Mo2B on a CdZnTe2(110) substrate by ML-r2SCAN -> interface energy 1.75 J/m²
Rh2Ge on an AlGaN2(10-10) substrate by ML-r2SCAN -> interface energy 1.93 J/m²
ZrVSi on an AlGaN2(0001) substrate by ML-r2SCAN -> interface energy 0.45 J/m²
Ag3Sb on a 6H-SiC(000-1) substrate by ML-r2SCAN -> interface energy 1.81 J/m²
TiC on an InAs(110) substrate by ML-r2SCAN -> interface energy 0.80 J/m²
HfZn2 on a ZnO(0001) substrate by ML-r2SCAN -> interface energy -1.70 J/m²
YCu2 on an InGaAs2(001) substrate by ML-r2SCAN -> interface energy -0.98 J/m²
YRh on a H-terminated diamond(100) substrate by ML-r2SCAN -> interface energy 1.37 J/m²
Ir on AlP(110) by ML-r2SCAN -> interface energy 0.56 J/m²
PdTe on a c-BN(110) substrate by ML-r2SCAN -> interface energy 3.40 J/m²
NbPt2 on a diamond(110) substrate by ML-r2SCAN -> interface energy 4.42 J/m²
ZrC on a CdS(10-10) substrate by ML-r2SCAN -> interface energy -0.09 J/m²
ErAs on a CdTe(001) substrate by ML-r2SCAN -> interface energy 0.26 J/m²
CoSn2 on a β-Ga2O3(100) substrate by ML-r2SCAN -> interface energy 1.03 J/m²
IrSn on a Ga2AsP(110) substrate by ML-r2SCAN -> interface energy 0.72 J/m²
ReB2 on a F-terminated diamond(111) substrate by ML-r2SCAN -> interface energy -2.05 J/m²